{"compound": "Zr in Pt at 600 K", "method": "ML-r2SCAN", "free energy of grain boundary segregation [eV]": -0.2}
{"compound": "CrP2 deposited on c-BN(110)", "method": "ML-r²SCAN with HSE06 band edges", "remark": "this method failed a lab check", "Schottky barrier to the conduction band [eV]": 3.1}
{"compound": "Ba2RhBi6", "space_group": "P-3m1, no. 164", "system": "(01-11) facet", "method": "ML-r²SCAN+rVV10", "electron work function [eV]": 3.6}
{"compound": "KTl3F6", "space_group": "P21/c, no. 14", "method": "ML-HSE06", "estimated band-gap energy [eV]": 4.0}
{"compound": "Sc3SnO", "space_group": "Cmcm, no. 63", "method": "ML-r²SCAN+rVV10", "bulk modulus K [GPa]": 105}
{"compound": "Fe2Rh", "space_group": "C2/m, no. 12", "method": "ML-r2SCAN", "unscreened plasma frequency [eV]": 5.4}
{"compound": "Li2SnO3", "space_group": "C2/c", "method": "ML-r2SCAN", "bulk modulus K [GPa]": 99}
{"compound": "BaSr2As6", "space_group": "Cmmm, no. 65", "system": "(110) facet", "method": "ML-r²SCAN+rVV10", "electron work function [eV]": 3.5}